film of TaN(10-10) [P-6m2] on monoclinic NbSb2(001)
functional: ML-r²SCAN+rVV10
work function difference (TaN minus NbSb2): 1.93 eV

rhombohedral MnAl21Ru2Rh12 [#166]
functional: ML-r²SCAN
density: 6.59 g/cm³

cubic LiF(100)/orthorhombic Ca2SnO4(010) junction
functional: ML-r²SCAN+rVV10 with HSE06 band edges
ΔE_c (LiF relative to Ca2SnO4): 4.39 eV

orthorhombic Y7AlS5 [#63]
functional: ML-r²SCAN
density of electronic states at ε_F: 0.540 per eV per atom